Surrogate-model predictions

With ML-estimated r2SCAN+rVV10, we obtain for Pm-3m SrTl(110) on P-421c Pd4Se(001) a work of separation of 2.72 J/m². With ML-estimated r2SCAN+rVV10, we obtain for the hexagonal WN(10-10)/cubic TaIr3(100) interface a work of separation of 3.63 J/m². Calculations on the rhombohedral HgIn(10-14)/cubic Ba3SnO(100) interface with ML-estimated r2SCAN+rVV10 yield a work of separation of 1.46 J/m². With ML-estimated r2SCAN+rVV10, we obtain for the hexagonal GaN(10-10)/zircon-type CaCrO4(100) interface a work of separation of 0.64 J/m². With ML-estimated r2SCAN+rVV10, we obtain for the orthorhombic ZrPtGe(100)/orthorhombic Cr3C2(001) interface a work of separation of 4.07 J/m². Calculations on Al(111) on SrMoO4(001) (scheelite structure) with ML-estimated r2SCAN+rVV10 (remark: this method failed a lab check: a work of adhesion's change between two substrates) yield a work of separation of 0.73 J/m². With ML-estimated r2SCAN+rVV10, we obtain for the hexagonal NbB2(0001)/rhombohedral GaF3(01-12) interface (remark: this method failed a lab check: work of separation) a work of separation of 2.06 J/m². Calculations on P4/mmm NbRu(101) on Cmcm BaZnOS(110) with ML-estimated r2SCAN+rVV10 (remark: this method failed a lab check: work of separation) yield a work of separation of 2.57 J/m². With ML-estimated r2SCAN+rVV10, we obtain for the fcc Co(110)/cubic Sc3InN(110) interface a work of separation of 3.25 J/m². With ML-estimated r2SCAN+rVV10, we obtain for the antiperovskite Ti3InN(100)/γ′-Cu3Al(021) interface a work of separation of 2.87 J/m². With ML-estimated r2SCAN+rVV10, we obtain for the orthorhombic SrSn(010)/trigonal SnSe2(0001) interface (remark: this method failed a lab check: work of separation) a work of separation of 1.07 J/m². With ML-estimated r2SCAN+rVV10, we obtain for I4/mcm Zr2Si(101) on Pm-3m MgAu(100) a work of separation of 3.01 J/m². With ML-estimated r2SCAN+rVV10, we obtain for the orthorhombic SrNbO3(010)/double perovskite Ca3WO6(001) interface (remark: this method failed a lab check: work of separation) a work of separation of 2.92 J/m². With ML-estimated r2SCAN+rVV10, we obtain for an AgMg(110)/diamond-structured C(001) stack (remark: this method failed its lab check) a work of separation of 1.96 J/m². With ML-estimated r2SCAN+rVV10, we obtain for the hexagonal MnAs(10-11)/orthorhombic Zr3AlN(001) interface a work of separation of 2.82 J/m². With ML-estimated r2SCAN+rVV10, we obtain for the fluorite-type PtIn2(110)/hexagonal NiAs(10-10) interface a work of separation of 1.61 J/m². With ML-estimated r2SCAN+rVV10, we obtain for the bcc Li(100)/hexagonal Pt2B(0001) interface a work of separation of 2.9 J/m². With ML-estimated r2SCAN+rVV10, we obtain for R3m MoS2(0001) on Pnma NaMgF3(001) a work of separation of 0.21 J/m². With ML-estimated r2SCAN+rVV10, we obtain for Fm-3m ScB12(100) on Pm-3m TbMg(110) a work of separation of 3.13 J/m². With ML-estimated r2SCAN+rVV10, we obtain for the L12 ScRh3(110)/hexagonal HfB2(0001) interface a work of separation of 5.92 J/m². With ML-estimated r2SCAN+rVV10, we obtain for the rhombohedral Sb(0001)/hexagonal LaCu2(10-10) interface a work of separation of 1.78 J/m². Calculations on the A15 Nb3Te(111)/B2 HoRh(111) interface with ML-estimated r2SCAN+rVV10 yield a work of separation of 3.73 J/m². With ML-estimated r2SCAN+rVV10, we obtain for the δ-NbN(100)/tetragonal HfO2(001) interface (remark: this method failed a lab check: work of separation) a work of separation of 2.08 J/m². Calculations on the tetragonal WSi2(110)/NaTl-type LiGa(111) interface with ML-estimated r2SCAN+rVV10 yield a work of separation of 1.99 J/m².